Values estimated by a neural network for materials that may not exist (not first-principles results)

Task: estimate the ML-r2SCAN meta-GGA result for Tb5W4 (Pnma).
Answer: Debye temperature from the mean phonon frequency 207 K

Task: estimate the ML-r2SCAN meta-GGA result for ClMo2O7Sc (P1, #1).
Answer: Debye temperature from the mean phonon frequency 712 K

Q: What does ML-r2SCAN meta-GGA give for testibiopalladite (PdSbTe)?
A: The Debye temperature from the mean phonon frequency is 229 K.

Q: What does ML-r2SCAN meta-GGA give for CaCeN2 (R-3m, #166)?
A: The Debye temperature from the mean phonon frequency is 501 K.

Task: estimate the ML-r2SCAN meta-GGA result for Cu3RuS8 (R-3).
Answer: Debye temperature from the mean phonon frequency 447 K

Q: What does ML-r2SCAN meta-GGA give for CaO3Pt (R-3, #148)?
A: The Debye temperature from the mean phonon frequency is 686 K.

Q: What does ML-r2SCAN meta-GGA give for B6HfO18Sr7 (R-3, #148)?
A: The Debye temperature from the mean phonon frequency is 886 K.

Q: What does ML-r²SCAN+rVV10 give for CrPd2S6 (Cmcm, #63)?
A: The Debye temperature from the mean phonon frequency is 461 K.

Q: What does ML-r2SCAN meta-GGA give for TaV3Se6 (P-1)?
A: The Debye temperature from the mean phonon frequency is 320 K.

Task: estimate the ML-r²SCAN+rVV10 result for Al2CaTe4 (I-4, #82).
Answer: Debye temperature from the mean phonon frequency 292 K

Task: estimate the ML-r2SCAN meta-GGA result for BNbO4 (P2/c, #13).
Answer: Debye temperature from the mean phonon frequency 1009 K

Task: estimate the ML-r2SCAN meta-GGA result for H2Ra (Fm-3m, #225).
Answer: Debye temperature from the mean phonon frequency 960 K

Q: What does ML-r2SCAN meta-GGA give for GaPtY (P6_3/mmc, #194)?
A: The Debye temperature from the mean phonon frequency is 237 K.

Q: What does ML-r2SCAN meta-GGA give for B2Ni2Zr (P4/nmm, #129)?
A: The Debye temperature from the mean phonon frequency is 640 K.

Q: What does ML-r2SCAN meta-GGA give for C5Hf3Mn4V3 (I4/mmm, #139)?
A: The Debye temperature from the mean phonon frequency is 647 K.

Task: estimate the ML-r²SCAN+rVV10 result for CsFeMnSe3 (R3m, #160).
Answer: Debye temperature from the mean phonon frequency 250 K

Q: What does ML-r²SCAN+rVV10 give for As2SeSr4 (Fd-3m, #227)?
A: The Debye temperature from the mean phonon frequency is 221 K.

Q: What does ML-r2SCAN meta-GGA give for Ga5Sr (P6/mmm, #191)?
A: The Debye temperature from the mean phonon frequency is 218 K.

Q: What does ML-r2SCAN meta-GGA give for O12Sm6Ti (R-3, #148)?
A: The Debye temperature from the mean phonon frequency is 556 K.

Task: estimate the ML-r²SCAN+U result for K2CrF4 (P21/c).
Answer: Debye temperature from the mean phonon frequency 402 K

Q: What does ML-r2SCAN meta-GGA give for C6Cr14HfSi (Amm2, #38)?
A: The Debye temperature from the mean phonon frequency is 646 K.

Q: What does ML-r2SCAN meta-GGA give for GeLiS (R-3m, #166)?
A: The Debye temperature from the mean phonon frequency is 439 K.

Q: What does ML-r²SCAN+rVV10 give for ordered Ra3As0.5P1.5 (R3, #146)?
A: The Debye temperature from the mean phonon frequency is 188 K.

Task: estimate the ML-r2SCAN meta-GGA result for NiTi4 (I4/m).
Answer: Debye temperature from the mean phonon frequency 350 K